Output of a DFT surrogate (not first-principles results).

TaTiZn4IrRu2 (R3m) by ML-r²SCAN => optical absorption per unit volume of a small spherical particle in water between 400 and 700 nm 10 μm²/μm³
Nd2Rh3Ge5 (Ibam, no. 72) by ML-r²SCAN => optical absorption per unit volume of a small spherical particle in water between 400 and 700 nm 14 μm²/μm³
Au2AgP2 (Cmcm, no. 63) by ML-r²SCAN => optical absorption per unit volume of a small spherical particle in water between 400 and 700 nm 16 μm²/μm³
Na3Pd (Pnma, no. 62) by ML-r²SCAN => optical absorption per unit volume of a small spherical particle in water between 400 and 700 nm 39 μm²/μm³
TaVCo2Tc2SnGe3 (Pm) by ML-r²SCAN => optical absorption per unit volume of a small spherical particle in water between 400 and 700 nm 10 μm²/μm³
Au6ZnBi (P4/mmm, no. 123) by ML-r²SCAN => optical absorption per unit volume of a small spherical particle in water between 400 and 700 nm 18 μm²/μm³
BaTiPtSi (R-3m) by ML-r2SCAN+rVV10 => optical absorption per unit volume of a small spherical particle in water between 400 and 700 nm 16 μm²/μm³
Cu2YSe3 (C2/m) by ML-r²SCAN => optical absorption per unit volume of a small spherical particle in water between 400 and 700 nm 6.7 μm²/μm³
Ni3Ge (I4/mmm) by ML-r²SCAN => optical absorption per unit volume of a small spherical particle in water between 400 and 700 nm 21 μm²/μm³
La2NiAg (Pmc21) by ML-r²SCAN => optical absorption per unit volume of a small spherical particle in water between 400 and 700 nm 19 μm²/μm³
Zr2AgRuCu2Ga2 (P-4m2, no. 115) by ML-r²SCAN => optical absorption per unit volume of a small spherical particle in water between 400 and 700 nm 12 μm²/μm³
Sc3TiTa3N8 (R-3m, no. 166) by ML-r²SCAN => optical absorption per unit volume of a small spherical particle in water between 400 and 700 nm 20 μm²/μm³
Pd2Ni2Sn (C2/m, no. 12) by ML-r²SCAN => optical absorption per unit volume of a small spherical particle in water between 400 and 700 nm 21 μm²/μm³
La3Fe2N6 (I4/mmm, no. 139) by ML-r²SCAN => optical absorption per unit volume of a small spherical particle in water between 400 and 700 nm 14 μm²/μm³
CaSi2Pd2 (I4/mmm, no. 139) by ML-r²SCAN => optical absorption per unit volume of a small spherical particle in water between 400 and 700 nm 33 μm²/μm³
BiSb6As3 (P-3m1, no. 164) by ML-r2SCAN+rVV10 => optical absorption per unit volume of a small spherical particle in water between 400 and 700 nm 6.7 μm²/μm³
Ba8RhGa2 (Immm, no. 71) by ML-r²SCAN => optical absorption per unit volume of a small spherical particle in water between 400 and 700 nm 24 μm²/μm³
Sc3Zn2GaCu3 (P4/mmm, no. 123) by ML-r²SCAN => optical absorption per unit volume of a small spherical particle in water between 400 and 700 nm 19 μm²/μm³
YbInSn (P-62m) by ML-r²SCAN => optical absorption per unit volume of a small spherical particle in water between 400 and 700 nm 11 μm²/μm³
La6Rh2Ge (Immm, no. 71) by ML-r²SCAN => optical absorption per unit volume of a small spherical particle in water between 400 and 700 nm 16 μm²/μm³
Pa2In6Cu8Ir (P1) by ML-r²SCAN => optical absorption per unit volume of a small spherical particle in water between 400 and 700 nm 15 μm²/μm³
SrTa4Nb2Si2Mo2Pd (P4/mmm, no. 123) by ML-r²SCAN => optical absorption per unit volume of a small spherical particle in water between 400 and 700 nm 11 μm²/μm³
LiTi2AlVNi15 (P-6m2, no. 187) by ML-r²SCAN => optical absorption per unit volume of a small spherical particle in water between 400 and 700 nm 10 μm²/μm³
Cu6GaIn (P-6m2, no. 187) by ML-r²SCAN => optical absorption per unit volume of a small spherical particle in water between 400 and 700 nm 25 μm²/μm³